Machine-learning estimates, not calculations

According to ML-predicted r2SCAN+rVV10, Fm-3m Ir(111) on P21/c MoO2(10-1) has a work of separation W_sep of 2.49 J m-2.
According to ML-predicted r2SCAN+rVV10, Sn (101) [I41/amd] on top of ZrTe (11-20) [P-6m2] has a work of separation W_sep of 1.39 J m-2.
At the ML-predicted r2SCAN+rVV10 level, Au (111)/ZrO2-terminated cubic perovskite-type BaZrO3 (001) (remark: this method failed a lab check: a work of adhesion's change between two substrates) shows a work of separation W_sep of 0.89 J m-2.
According to ML-predicted r2SCAN+rVV10, TaTe2 (20-1) [C2/m] on top of MgTiO3 (01-12) [R-3] (remark: this method failed a lab check: work of separation) has a work of separation W_sep of 0.35 J m-2.